Neural-network predictions for real and hypothetical materials (not simulated directly).

bilayer NbHfCl4 was studied in ML-r2SCAN+rVV10 (remark: this method failed a lab check), where its work of separation equals 0.23 J/m².